Properties predicted by machine learning for known or invented materials (not simulated directly):

Crystal, Space group, Functional, Modulus of rigidity [GPa]
cubic NaBaIrF6 (sodium barium iridium fluoride), F-43m, ML-r2SCAN, 15.4
cubic Sc4Fe7Ge6 (scandium iron germanide), Im-3m, ML-r2SCAN, 77
trigonal EuAs2O6, P-31m, ML-r2SCAN, 61
ZnAl14Si, Amm2, ML-r2SCAN, 32.1
orthorhombic TiV2B2N, Pmmn, ML-r2SCAN, 213
rhombohedral Sc5Fe4Co6Cu2Ni3, R-3m, ML-r2SCAN, 61
tetragonal ZrPtGe2 (zirconium platinum germanide), P4/nmm, ML-r2SCAN, 68
tetragonal Ta-Co-Au compound Ta2CoAu, P4/nmm, ML-r2SCAN, 60
rhombohedral CrGeS3, R-3, ML-r2SCAN+rVV10, 24.7
Zr5Ge4Te4Pd5, R-3m, ML-r2SCAN+rVV10, 33.1
NiNb2N4, Fd-3m, ML-r2SCAN, 96
trigonal La3N2Se, P-3m1, ML-r2SCAN, 54
monoclinic Gd2Ru(AsO4)2·2H2O, P2_1/c, ML-r2SCAN, 43.8
monoclinic Ga5O6N, C2/m, ML-r2SCAN+rVV10, 85
orthorhombic CsAgHfTe3 (cesium silver hafnium telluride), Cmcm, ML-r2SCAN+rVV10, 17.8
triclinic CuPd3Si4 (copper palladium silicide), P1, ML-r2SCAN, 59
cubic Sc3In6SiBr17, I-43m, ML-r2SCAN+rVV10, 7.3
rhombohedral Ni3Se8 (nickel selenide), R-3, ML-PBEsol, 41.7
hexagonal Ti3US4 (titanium uranium sulfide), P-6m2, ML-r2SCAN, 84
trigonal LaHf3V3Cr3Ni, P-3, ML-r2SCAN, 43.3
tetragonal Mg-Nb-Ti-In compound Mg2NbTi4In, P4/mmm, ML-r2SCAN, 45.4
Cu2SnSeS2, Imm2, ML-r2SCAN+rVV10, 27.6
Y2SnBa5, Cmmm, ML-r2SCAN+rVV10, 9.5
monoclinic Cu2Al4Te7 (copper aluminum telluride), C2/m, ML-r2SCAN+U, 19.3